Machine-learning estimates, not calculations

* β-Si3N4, vacancy of N next to interstitial Fe: ML-HSE06 (remark: shallow levels aren't counted) ε(+1/0) referenced to the valence band edge 1.99 eV
* θ-Al2O3, nearest-neighbor pair of a chromium interstitial and a tungsten atom occupying an aluminum site: estimated HSE06 (remark: shallow levels aren't counted) position of the +3/+2 level above the VBM 2.19 eV
* polar orthorhombic HfO2, Ca on Hf's site next to interstitial Ni: surrogate HSE06 (remark: shallow levels aren't counted) +2/+1 level relative to the VBM 1.16 eV
* 4H-SiC, substitutional F impurity at the C site paired with a vanadium interstitial defect: surrogate HSE06 (remark: shallow levels aren't counted) ε(4+/3+) − E_v 0.16 eV